These calculated values have been blurred a little, so none is exact.

The approximate HSE functional places the binding energy (positive if they attract) (S_O(0) + v_Hf(-2) → S_O–v_Hf(-2)) for the vacancy–S complex (V_Hf–S_O) in baddeleyite-type HfO2 (remark: S_O–v_Hf can rearrange into a lower defect; the host may rearrange around v_Hf(-2)) at 4.87 eV.
Approximate PBE0 predicts the binding energy (positive if they attract) (Y_Al(0) + v_O(+1) → Y_Al–v_O(+1)) for the vacancy–Y complex (V_O–Y_Al) in sapphire (Al2O3) to be about 0.83 eV.
Evaluating the binding energy (positive if they attract) (Si_In(+1) + v_P(-1) → Si_In–v_P(0)) for the vacancy–Si complex (V_P–Si_In) in zinc-blende InP with approximate HSE gives 0.31 eV.
The binding energy (positive if they attract) (Al_Zr(-1) + H_i(+1) → Al_Zr–H_i(0)) obtained with approximate r²SCAN for the H–Al complex (H_i–Al_Zr) in ordered Hf0.5Zr0.5O2 (Pc, compositionally ordered alloy) is about 0.86 eV.
Estimated binding energy (positive if they attract) (N_S(-1) + Ta_W(-1) → N_S–Ta_W(-2)) for the Ta–N complex (Ta_W–N_S) in 2H-WS2 (P6_3/mmc) (approximate r²SCAN): -0.5 eV.
For reference, the approximate PBE0 binding energy (positive if they attract) (N_O(-1) + Zr_La(+1) → N_O–Zr_La(0)) for the Zr–N complex (Zr_La–N_O) in hexagonal La2O3 is about 0.58 eV.
With exchange and correlation described by approximate HSE, the binding energy (positive if they attract) (F_O(+1) + W_Hf(+2) → F_O–W_Hf(+3)) for the W–F complex (W_Hf–F_O) in ordered Hf0.5Zr0.5O2 (Pc, compositionally ordered alloy) is -0.21 eV.
